Estimates, from a fitted model

Using CrSbMoO7? Its ML-estimated highest zone-center phonon frequency is 986 cm^-1.

Using VPd₃O₅F? Its ML-estimated highest zone-center phonon frequency is 778 cm^-1.

Using P63/mmc NdAs2Cu9? Its ML-estimated cell parameter a is 6.73 Å.

Using Li0.5Rb0.5InSe2? Its ML-estimated bandgap is 2.3 electron-volts.